Estimated by a model fitted to DFT

[surrogate r2SCAN+rVV10] hexagonal SrPd5 (0001) with a hexagonal Zn (0001) overlayer: work of separation = 3.37 J/m²
[surrogate r2SCAN+rVV10] cubic Na2S (110) with a tetragonal ZnF2 (110) overlayer: work of separation = 1.3 J/m²
[surrogate r2SCAN+rVV10] rhombohedral RhF3 (0001) with a SiO2 (101) (I-42d) overlayer: work of separation = 2.25 J/m²
[surrogate r2SCAN+rVV10] C49 ZrSi2 (001) with a cubic NdSe (100) overlayer: work of separation = 1.54 J/m²
[surrogate r2SCAN+rVV10] cubic SrN2O6 (110) with an antiperovskite Sr3BiN (110) overlayer: work of separation = 0.87 J/m²
[surrogate r2SCAN+rVV10] cubic Li2S (111) with an emplectite BiCuS2 (100) overlayer: work of separation = 0.46 J/m²
[surrogate r2SCAN+rVV10] tetragonal Zr3Te (110) with a cubic HfC (100) overlayer: work of separation = 2.95 J/m²
[surrogate r2SCAN+rVV10] hcp Er (10-10) with an orthorhombic IrGe (011) overlayer: work of separation = 4.23 J/m²